Machine-learning estimates, not calculations

crystal; case; method; remark; charge-state transition level (−2/−4) referenced to the VBM [eV]
AlN; Mg_Al–N_i complex; surrogate HSE06; shallow levels aren't counted; 5.42